Estimates from a network trained on simulations for real and hypothetical materials (not simulated directly)

Calculations on the strontium nitride SrN in Pnma with ML-r²SCAN+rVV10 yield a formation energy from the elements of -0.67 eV per atom.
With ML-r²SCAN+rVV10, we obtain for P4_2/mnm CrO2(110)/R-3 CaPtF6(11-20), lattice match 2 (remark: this method failed a lab check) an interface separation energy of 0.87 J m⁻².
Calculations on P vacancy in CdGa4P4S in R3m (in the growth that favours it most) with ML-r²SCAN with HSE06 band edges (remark: further charges may be stable) yield a formation energy with the Fermi level at midgap of 2.33 eV.
Calculations on GaSb0.1875As0.8125/AlP on AlAs0.875Sb0.125(001) with ML-HSE06 + spin-orbit coupling (remark: this method failed a lab check) yield a VBO (GaAs0.8125Sb0.1875 − AlP) of 1.05 eV.
With ML-r²SCAN+rVV10 with HSE06 band edges, we obtain for a P-3m1 HfTe2(0001) contact to Ibam Ba2ZnSb2(110) (remark: this method failed a lab check) an n-type Schottky barrier height of 0.69 eV.
With ML-r²SCAN, we obtain for the strontium tantalum gallium oxide Sr2TaGaO6 in Pbam an ε_elec from r2SCAN of 4.17.
With ML-r²SCAN+rVV10, we obtain for a-Ga18.8Ba17.6W4.5O59.2 (remark: a learned potential made the glass) an elastic modulus of 50.7 GPa.
Calculations on TaSe2/1L-Bi2Te3 with ML-r²SCAN+rVV10 yield a rigid work of separation of 0.27 J m⁻².